# Neural-network predictions for possibly hypothetical materials

[ML-HSE06] NdMn3Ni3O10 (space group P21): electronic permittivity = 6.21
[ML-r2SCAN+U and HSE06] Be2GeO4 (space group C2/c, No. 15): electronic permittivity = 3.21
[ML-HSE06] Hg4GeS6 (space group Cc, No. 9): electronic permittivity = 7.16
[ML-HSE06] LiMg(SO4)F (space group P-1): electronic permittivity = 2.22
[ML-r2SCAN] K2AlSn2SeO2F9 (space group P-4, No. 81): electronic permittivity = 2.35
[ML-r2SCAN+U+rVV10 and HSE06] Cs3Mo2Cl8O2 (space group Pmmn, No. 59): electronic permittivity = 3.07
[ML-r2SCAN+U and HSE06] PdP2O7 (space group P3121, No. 152): electronic permittivity = 4.17
[ML-r2SCAN] Cu2Se (space group P43212, No. 96): electronic permittivity = 13.6
[ML-HSE06] GdPdSbO6 (space group P312): electronic permittivity = 4.71
[ML-HSE06] Cu3Al2Si3O12 (space group Cc, No. 9): electronic permittivity = 3.03
[ML-r2SCAN] ZnCu3O4 (space group I-43d, No. 220): electronic permittivity by r2SCAN = 6.59
[ML-r2SCAN] Zn2Ga6Hg6Te23 (space group C2/m, No. 12): electronic permittivity by r2SCAN = 11.6
[ML-HSE06] Na2S2 (space group P63/mmc, No. 194): electronic permittivity = 3.52
[ML-r2SCAN] GaSiPS (space group P3m1): electronic permittivity = 7.20
[ML-HSE06] NaUF4 (space group P-4n2, No. 118): electronic permittivity = 2.48
[ML-HSE06] TiW2O6 (space group Fdd2, No. 43): electronic permittivity = 9.6
[ML-HSE06] Mn3V5Ni3O20 (space group P21/c, No. 14): electronic permittivity = 4.68
[ML-r2SCAN+U and HSE06] K2NiCoF7 (space group Imma, No. 74): electronic permittivity = 2.27
[ML-r2SCAN] Zr2Ir2GeTe (space group P1): electronic permittivity = 16.4
[ML-r2SCAN] NaDyS2 (space group I41/amd, No. 141): electronic permittivity by r2SCAN = 5.02
[ML-r2SCAN] Cs2Ti2O5 (space group C2/m, No. 12): electronic permittivity by r2SCAN = 3.52
[ML-HSE06] MnSnF6 (space group R-3, No. 148): electronic permittivity = 2.14
[ML-HSE06] Bi6TeO12 (space group R-3, No. 148): electronic permittivity = 5.11
[ML-r2SCAN] BaSrNiWO6 (space group F-43m): electronic permittivity = 4.71
[ML-r2SCAN] Zn2GaBSe4 (space group I-4, No. 82): electronic permittivity = 7.57
[ML-r2SCAN] Li2Hf(AsO4)2 (space group P-3, No. 147): electronic permittivity = 2.90
[ML-r2SCAN] K2AlF5 (space group P4/mmm): electronic permittivity by r2SCAN = 1.86
[ML-r2SCAN] C3H10Br3HgN (space group P21/c, No. 14): electronic permittivity by r2SCAN = 3.18
[ML-HSE06] Cs2Cd2(TeO4)3 (space group P213, No. 198): electronic permittivity = 3.27
[ML-r2SCAN and HSE06] CrF3 (space group Fd-3m): electronic permittivity = 2.30
[ML-r2SCANh] KPaO2Se (space group P4mm, No. 99): electronic permittivity = 4.44
[ML-r2SCAN] RbLaCdTe3 (space group Cmcm, No. 63): electronic permittivity by r2SCAN = 5.94